Estimates for ideal, clean interfaces

Q: What does ML-r2SCAN+rVV10 give for I4/mmm Sr3Ti2O7(001) on P6/mmm Li3N(11-20)?
A: The interface separation energy is 1 J m-2.

Task: estimate the ML-r2SCAN+rVV10 result for the rhombohedral LaAlO3(11-20)/ScAlO3(001) interface.
Answer: interface separation energy 3.5 J m-2

Q: What does ML-r2SCAN+rVV10 give for the Mg(0001)/SrPd5(10-10) interface?
A: The interface separation energy is 3.4 J m-2.

Q: What does ML-r2SCAN+rVV10 give for P6322 Ni3N(0001) on P-6m2 WN(0001)?
A: The interface separation energy is 5.8 J m-2.